All values below are estimates from a machine-learned model of what the named method would give, not calculations or measurements. Some random noise has been added.

For the Nb(110)/delafossite-type PtCoO2(01-12) stack with S at a coverage of 1/2 ML between the layers (remark: not checked against measurements), surrogate r2SCAN gives the interfacial work of separation as 0.5 J/m².
The table lists the surrogate r2SCAN+rVV10 interfacial work of separation (both surfaces relaxed, impurity retained by the one that binds it more strongly) for the interface between Ru(0001) and SrF2(110) (fluorite structure) containing 8.5 atoms of Al per square nanometre (remark: this method failed a lab check: a work of adhesion's change between two substrates) as 0.9 J/m².
Entry for the Pt_i defect at the Mo3Ga (relaxed from COD 4003990)/Si(001) interface (remark: an idealized interface): surrogate r2SCAN segregation energy per dopant atom = -2.7 eV.
In surrogate r2SCAN+rVV10, the relaxed separation energy per unit area associated with the W(110)/rock salt-type TaN(001) junction incorporating 0.57 ML of B (remark: this method has passed no lab check, and failed one on pairs that react) is about 3.9 J/m².
[surrogate HSE06] The complex binding energy (sum of the two neutral formation energies minus that of the neutral pair) for an interstitial Li atom paired with the Ti interstitial at nearest-neighbour distance in CeO2 is about 1.2 eV.
For reference, the surrogate r2SCAN minimum segregation energy (interface minus semiconductor interior, at the most favourable site) for B at an interstitial site placed at the Ti5Si3-on-SiGe(001) interface (remark: an idealized interface) is about -4.73 eV.
Turning to substitutional Mo immediately neighbouring Mn on a host lattice site in Si (remark: all defects neutral), the surrogate HSE06 pair binding energy amounts to 1.6 eV.
The value we adopt for the surrogate HSE06 binding energy (neutral pair relative to its separate neutral parts, positive if bound) of the nearest-neighbour configuration of a single Hf atom replacing Si and F occupying one Si site in SiGe, ordered as zinc blende (the real alloy is random) is 1.9 eV.
Estimated stepwise interstitial binding energy for the complex formed when interstitial Cu joins the dopant-decorated vacancy Be2V in germanium (remark: all defects neutral) (surrogate HSE06): 2.5 eV.
Based on surrogate HSE06, the association energy (energy released on pairing, with all species neutral) for SiGe, ordered as zinc blende (the real alloy is random) containing La substituting for Si and substitutional Ga on the Si site as nearest neighbours is estimated at about 0.4 eV.
System: the first-neighbour pair formed by the Al_i defect and interstitial Pd in Ge (Fd-3m) (remark: all defects neutral); functional: surrogate HSE06; pairwise binding energy: about 1.11 eV.
Method: surrogate r2SCAN; property: minimum segregation energy (interface minus semiconductor interior, at the most favourable site); structure: an interface between NbS and Si(001) containing Co at an interstitial site (remark: an idealized interface); value: -1.73 eV.
Method: surrogate r2SCAN; property: best-site segregation energy; structure: the Ti interstitial at the interface between Er and Si(001) (remark: an idealized interface); value: -0.98 eV.
The defect binding energy (pair and separate parts all uncharged, positive means bound) obtained with surrogate HSE06 for one P atom in place of a host O atom and one Al atom in an interstitial position side by side in Si2N2O (Cmc21) is about 5.28 eV.
For a system consisting of the Zn interstitial and the Ag interstitial side by side in ZrO2 (P21/c), the surrogate HSE06 binding energy (cost of moving the two defects far apart, all species neutral) is 0.56 eV.
System: NiAl(110) on BeAl2O4(100) (olivine structure) with B at an areal density of 3.1 nm^-2 between them (remark: this method failed a lab check: a work of adhesion's change between two substrates); functional: surrogate r2SCAN+rVV10; interfacial work of separation: 1.9 J/m².
At the surrogate HSE06 level, the cumulative binding energy for a vacancy decorated with one Ge and three B on adjacent substitutional sites in silicon (remark: all defects neutral) is 2.3 eV.
Applied to an extra Ti atom between lattice sites added to the PV complex in Ge, surrogate HSE06 gives the capture energy (drop in energy on adding one neutral interstitial to the neutral cluster) as 3.4 eV.
